Lu$_2$Ni$_2$Ge (space group C2/c, monoclinic) by ML-r2SCAN -> elastic stiffness C12 84 GPa
KNa$_2$PO$_4$ (space group I4$_1$/a, tetragonal) by ML-r2SCAN shifted to the HSE06 gap -> optical constant n at 589 nm 1.5
K$_2$Mg$_2$Tl$_3$GaF$_{12}$ (space group P6$_3$, hexagonal) by ML-r2SCAN -> effective mass of electrons in the (001) plane 1.0 m_e
Rb$_2$KPO$_4$ (space group Cmc2$_1$, orthorhombic) by ML-r2SCAN -> bulk modulus divided by modulus of rigidity 2.6
FrSO$_3$Cl (space group P2$_1$/c, monoclinic), (10$\bar{1}$) face by ML-r2SCAN -> position of filled surface states above the valence band edge 0.17 eV
Sr3Rh (space group Cmcm) by ML-r2SCAN -> ρ·λ 29 ×10⁻¹⁶ Ω m²
ZnNiIr$_4$Ga$_2$ (space group P4/mmm, tetragonal) by ML-r2SCAN -> elastic stiffness C33 357 GPa
Al$_6$AgSb (space group Fm$\bar{3}$m, cubic) by ML-r2SCAN -> solar absorptance at zero transmittance 17 %